InAs(110) covered by RbTmS2(0001) by ML-r2SCAN+rVV10 with HSE06 band edges (remark: 4f levels left out) → hole barrier from the film into the substrate 0.61 eV
Y2Se3(0001) (R-3m) covered by TiO2(100) (P42/mnm) by ML-r2SCAN+rVV10 with HSE06 band edges → hole barrier from the film into the substrate -1.79 eV
LaScO3(001) covered by Si3Ge(112) [diamond structure (110)], coincidence cell 2 by ML-r2SCAN+rVV10 with HSE06 band edges → hole barrier from the film into the substrate 3.90 eV
CuInSe2(110) covered by LaP(100) by ML-r2SCAN+rVV10 with HSE06 band edges → hole barrier from the film into the substrate 0.41 eV
4H SiC(10-10) covered by BaF2(111), coincidence cell 3 by ML-r2SCAN+rVV10 with HSE06 band edges → hole barrier from the film into the substrate -4.76 eV
TlI(010) covered by LaScO3(001) by ML-r2SCAN+rVV10 with HSE06 band edges → hole barrier from the film into the substrate -1.41 eV
cubic C(100) covered by V2MoO8(010) by ML-r2SCAN+rVV10 with HSE06 band edges → hole barrier from the film into the substrate -0.49 eV
ZnO(11-20) covered by Ba2MgWO6(100) by ML-r2SCAN+rVV10 with HSE06 band edges → hole barrier from the film into the substrate -0.64 eV
Cu3VS4(110) covered by ZnSnP2(101) by ML-r2SCAN+rVV10 with HSE06 band edges → hole barrier from the film into the substrate 0.33 eV
La3TaO7(100) covered by ScAlN2(100) [wurtzite (11-20)] by ML-r2SCAN+rVV10 with HSE06 band edges → hole barrier from the film into the substrate 1.72 eV
SiO2(101) (P41212) covered by ZrS3(001) by ML-r2SCAN+rVV10 with HSE06 band edges → hole barrier from the film into the substrate 2.66 eV
BaF2(110) covered by SrSe(100) by ML-r2SCAN+rVV10 with HSE06 band edges → hole barrier from the film into the substrate 5.12 eV
CuBSe2(110) covered by BaNiO3(10-10) by ML-r2SCAN+rVV10 with HSE06 band edges → hole barrier from the film into the substrate -0.40 eV
P213 ZrOS(110) on I-42d ZnSnSb2(100), fit 3 by ML-r2SCAN+rVV10 with HSE06 band edges → hole barrier from the film into the substrate -2.60 eV
I4/mmm Bi2O2Se(101) on Fm-3m SnF3(100) by ML-r2SCAN+rVV10 with HSE06 band edges → hole barrier from the film into the substrate 1.72 eV
I-42d ZnSnAs2(110) on P4/nmm LaSF(001) by ML-r2SCAN+rVV10 with HSE06 band edges → hole barrier from the film into the substrate 2.10 eV